Please note that all values here are machine-learned estimates of the indicated method's results, not actual calculations or measurements. Some random noise has been added.

According to surrogate HSE06 hybrid DFT, the pair binding energy for neutral pair from neutral constituents (positive if bound) for the Au_{Si}–Pd_{i} complex in zinc-blende SiGe (long-range-ordered alloy) equals 1.45 eV.
For a platinum-for-germanium substitution paired with scandium at an interstitial site (Pt_Ge–Sc_i) in zinc-blende Si0.5Ge0.5 (#216, an ordered alloy), the surrogate HSE06 hybrid DFT binding energy (positive if they attract) (between neutral defects) is 2.25 eV.
According to surrogate r2SCAN meta-GGA, the segregation energy per atom (most stable interface position minus a position inside the semiconductor) for the Sc interstitial where Ni meets Si (001) (remark: an idealized interface) equals about -3.61 eV.
Within the surrogate HSE06 hybrid DFT approximation, the binding energy of the complex for neutral defects (positive = bound) for a substitutional Fe impurity at the Ce site paired with a substitutional Fe impurity at the Ce site in ceria (ceric oxide) takes the value 1.2 eV.
For the B_Si substitutional defect placed at the Bi-on-Si (001) interface (remark: an idealized interface), surrogate r2SCAN meta-GGA gives the dopant segregation energy (best interface site relative to the semiconductor interior, negative if the interface is preferred) as -0.3 eV.
Next is a Si substitutional on Se paired with a Si substitutional on Zn in ZnSe, where surrogate HSE06 hybrid DFT puts the binding energy (positive if they attract) (between neutral defects) at 3.5 eV.
Estimated relaxed work of separation (cost per unit area of detaching the film, with the impurity on the more favourable face) for the NiAl (110)-on-Al-terminated Ti2AlC (0001) interface carrying 0.25 ML of N (remark: this method has passed no lab check, and failed one on pairs that react) (surrogate r2SCAN+rVV10): 1.95 J/m².
The table lists the surrogate HSE06 hybrid DFT pair binding energy (neutral pair from neutral constituents, positive if bound) for the Li_i–P_Si center in zinc-blende SiGe (ordered alloy structure) as 0.2 eV.
For the work of separation after relaxation of Au (111) on Mo-terminated MoB2 (0001) with 3.6e14 atoms/cm² of F trapped beneath the film (remark: this method has passed no lab check, and failed one on pairs that react), surrogate r2SCAN+rVV10 yields 2.5 J/m².
Estimated interfacial segregation energy for the Ti3Sb (relaxed from COD 1531827)/Si (001) interface with interstitial Ag (remark: an idealized interface) (surrogate r2SCAN meta-GGA): about -1.5 eV.
For a system consisting of ZrO2-terminated BaZrO3 (001) coated with Ag (111), with S impurities at 1.4e15 cm⁻² at the boundary (remark: this method failed a lab check: a work of adhesion's change between two substrates), the surrogate r2SCAN+rVV10 interfacial work of separation (both surfaces relaxed, impurity retained by the one that binds it more strongly) is 0.7 J/m².
For the segregation energy (final minus initial energy as the dopant leaves the semiconductor interior for the best interface site) of As occupying one Si site at the plane of contact between PdSn and Si (111) (remark: an idealized interface), surrogate r2SCAN meta-GGA yields -0.7 eV.
Property: interfacial segregation energy (energy at the preferred interface site, taking the semiconductor interior as zero); system: interstitial Mn at the junction of Zn and Si (001) (remark: an idealized interface); surrogate r2SCAN meta-GGA value: about -1.49 eV.
Next is a nearest-neighbor Ag_i–Va_In pair in CuAu-I ordered InGaAs2 (P-4m2, compositionally ordered alloy), where surrogate HSE06 hybrid DFT puts the E_bind for neutral defects (positive means attraction) at 2.22 eV.
For reference, the surrogate HSE06 hybrid DFT binding energy (energy released on pairing) for neutral defects for a nitrogen–yttrium defect pair (N_i–Y_Ge) in rutile GeO2 (P42/mnm) is 1.2 eV.
We report the surrogate r2SCAN meta-GGA interfacial segregation energy for N substituting for Si placed at the TiSi (FeB type)-on-SiGe (001) interface (remark: an idealized interface) as -2.9 eV.
The minimum segregation energy (interface minus semiconductor interior, at the most favourable site) obtained with surrogate r2SCAN meta-GGA for substitutional S at the ZrRh3/Si (001) interface (remark: an idealized interface) is -2.33 eV.
For the B<sub>Ge</sub>–B<sub>Ge</sub> center in diamond-cubic germanium, the pair binding energy (neutral pair from neutral constituents, > 0 is attractive) at the surrogate HSE06 hybrid DFT level of theory is -0.2 eV.
